# Neural-network predictions for possibly hypothetical materials

formula & space group & case & theory & remark & result \\
\hline
Zn$_{4}$(As$_{2}$S$_{6}$)$_{3}$ & No. 12 & As monovacancy, in the growth limit that most favours this defect & ML-r²SCAN+rVV10 with HSE06 band edges & further charges may be stable & formation energy at the VBM for charge state +2 0.80 eV \\
Zn$_{9}$P$_{2}$Se$_{6}$ & No. 44 & - & ML-r²SCAN & - & elastic stiffness C11 124 GPa \\